Rough figures, taken from calculations and perturbed at random.

For a system consisting of C migration by the interstitial mechanism in Ta (Im-3m, bcc), the approximate r2SCAN migration energy (Em) for three-dimensional transport is 1.8 eV.
Approximate HSE06 puts the migration energy barrier along the [0 0 1] direction for Be interstitial migration in rutile GeO2 (P4_2/mnm, charge state +2) at about 0.60 eV.
If approximate r2SCAN is used for C interstitial migration in zincblende BN (F-43m, charge state +2), the resulting migration energy (Em) for three-dimensional transport is 1.43 eV.
With exchange and correlation described by approximate HSE06, the migration energy barrier along the [0 1 0] direction for Pd migration by the interstitial mechanism in YF3 (Pnma, orthorhombic, charge +2, unpaired electrons: 2) (remark: If the spin changes on the way, to 0 unpaired electrons, the barrier in HSE06 could be as low as 1.63 eV) is about 1.57 eV.
Property: migration energy (Em) for three-dimensional transport; system: B interstitial migration in diamond-cubic Ge (Fd-3m, charge state +1); approximate r2SCAN value: 0.25 eV.
The migration energy for two-dimensional diffusion in the (0 0 1) plane obtained with approximate HSE06 for Cr interstitial migration in tetragonal OSn (P4/nmm, charge state 0, unpaired electrons: 2) (remark: At the lowest form or the saddle a carrier is only weakly bound, and spreads over much of the supercell; If the spin changes on the way, to 4 unpaired electrons, the barrier in r2SCAN in the smaller cell could be as low as 1.52 eV) is 2.01 eV.
The approximate HSE06 functional places the migration energy barrier along the [0 0 1] direction for Cu migration by the interstitial mechanism in GeO2 (P3121, α-quartz, charge +1) at about 0.33 eV.
With the approximate r2SCAN functional, the migration energy (Em) for three-dimensional transport for Ar migration by the interstitial mechanism in LaAlO3 (R-3c, rhombohedral, charge 0) works out to 0.68 eV.
For Si interstitial migration in hexagonal La2O3 (P-3m1, charge state +4) (remark: The lowest form's or the saddle's largest moves, in the smaller cell and then in HSE06, add up to over 0.8 Å, so HSE06's value is less sure), approximate HSE06 gives the migration energy for two-dimensional diffusion in the (0 0 1) plane as 2.2 eV.
Entry for Ru interstitial migration in rhombohedral FOY (R-3m, charge state +1, unpaired electrons: 1) (remark: The lowest form's or the saddle's largest moves, in the smaller cell and then in HSE06, add up to over 0.8 Å, so HSE06's value is less sure): approximate HSE06 migration energy for two-dimensional diffusion in the (0 0 1) plane = 3.2 eV.
Checked the approximate HSE06 migration energy barrier along the [0 1 0] direction for W interstitial migration in ordered crystalline GaInO4Zn (P2/m, charge state +4) (remark: In r2SCAN a form with the displaced host atom further from the guest, or the host further rearranged, lies up to 0.8 eV below the lowest compact form) and got about 1.13 eV.
For diffusion of the Se_As-Va_As complex in zincblende AsB (F-43m, charge state 0) (remark: In r2SCAN the search met a form with two or more host atoms on other elements' sites, 4.9 eV under the path's top; The r2SCAN search in 64 sites also met a path whose top is at only about 6.1 eV; The program warned of unstable_filling at the lowest form or on the highest hop, so an electronic state may not be the lowest; At the highest saddle the closed shell isn't the lowest electronic state), we find the approximate r2SCAN migration energy (Em) for three-dimensional transport to be 6.3 eV.
Question: For Li interstitial migration in rocksalt MgO (Fm-3m, charge state +1), what is the migration energy (Em) for three-dimensional transport in approximate r2SCAN? Answer: 1.1 eV.
The predicted migration energy barrier along the [0 0 1] direction for Ni migration by the interstitial mechanism in GeO2 (P42/mnm, rutile, charge +2, unpaired electrons: 2) (remark: By the program's test, r2SCAN's top is a crossing of two electronic states, and not a smooth saddle), using approximate r2SCAN, is 1.02 eV.
For reference, the approximate r2SCAN migration energy for two-dimensional diffusion in the (0 0 1) plane for diffusion of the Si_Al-Va_Al complex in corundum Al2O3 (R-3c, charge state -2) is about 2.1 eV.
